Estimated by a model fitted to DFT

At the estimated HSE level, the W_Hf-Cr_i associate in HfO2 in Pca2_1 (remark: shallow levels aren't counted) shows a trap level E_t − E_v (+4/+3) of 2.58 eV.

At the ML-predicted HSE level, the P_La-Zn_La associate in A-La2O3 (remark: shallow levels aren't counted) shows a trap level E_t − E_v (-1/-3) of 4.45 eV.

According to estimated HSE, Zr on In's site next to interstitial C in zinc-blende InP in F-43m (remark: shallow levels aren't counted) has a trap level E_t − E_v (+1/0) of 0.85 eV.

At the ML-predicted HSE level, the Ag_Si-Sn_Si associate in Si (remark: shallow levels aren't counted) shows a trap level E_t − E_v (+1/0) of 0.2 eV.

At the surrogate HSE level, the Ba_Sn-F_O associate in tetragonal rutile SnO2 (remark: shallow levels aren't counted) shows a trap level E_t − E_v (+1/0) of 0.76 eV.

According to surrogate HSE, the S_O-Sb_Ga associate in beta-Ga2O3 in C2/m (remark: shallow levels aren't counted) has a trap level E_t − E_v (+6/+4) of 0.67 eV.

According to ML-HSE, the As_O-Li_i associate in α-quartz SiO2 in P3_221 (remark: shallow levels aren't counted) has a trap level E_t − E_v (+1/0) of 2.72 eV.

According to surrogate HSE, the Mn_Si-Na_Si associate in Si2N2O in Cmc2_1 (remark: shallow levels aren't counted) has a trap level E_t − E_v (-4/-5) of 5.13 eV.

At the estimated HSE level, the Na_Ga-Si_In associate in ZnGaInO4 in P2/m (an ordered alloy) (remark: shallow levels aren't counted) shows a trap level E_t − E_v (+2/+1) of 0.02 eV.

According to ML-estimated HSE, Te on O's site next to interstitial O in MgO in Fm-3m (remark: shallow levels aren't counted) has a trap level E_t − E_v (+4/+3) of 0.48 eV.

At the estimated HSE level, P on Si's site next to Zr on Si's site in β-Si3N4 in P63/m (remark: shallow levels aren't counted) shows a trap level E_t − E_v (-2/-3) of 5 eV.

At the estimated HSE level, the Fe_i-Li_i associate in cubic Sc2O3 (remark: shallow levels aren't counted) shows a trap level E_t − E_v (+2/+1) of 3.7 eV.

At the ML-estimated HSE level, Be on Zr's site next to interstitial Li in monoclinic ZrO2 in P21/c (remark: shallow levels aren't counted) shows a trap level E_t − E_v (+2/+1) of 0.53 eV.

According to ML-HSE, a complex of the manganese interstitial and the vanadium interstitial in GaAs (remark: shallow levels aren't counted) has a trap level E_t − E_v (+2/+1) of 0.59 eV.

According to surrogate HSE, the Sc_Zn-O_i associate in zincblende ZnS (remark: shallow levels aren't counted) has a trap level E_t − E_v (+1/-1) of 1.44 eV.

At the ML-HSE level, the H_i-Mn_i associate in sapphire (Al2O3) (remark: shallow levels aren't counted) shows a trap level E_t − E_v (+2/+1) of 4.46 eV.